Output of a DFT surrogate for possibly hypothetical materials (not calculations).

Ca2CuPt3 [Cm, monoclinic]
functional: ML-DFT (r2SCAN)
average speed of sound: 2.33 km/s

TiRhCuIn [F-43m, cubic]
functional: ML-DFT (r2SCAN)
square root of the mean-square Fermi velocity: 3.29 ×10⁵ m/s

Gd3GaO7 [Amm2, orthorhombic]
functional: ML-r2SCAN shifted to the HSE06 gap
refractive index n_c at 589 nm: 2.04

In5GaCl8 [F-43m, cubic]
functional: ML-r2SCAN+rVV10
calculated density: 3.48 g cm⁻³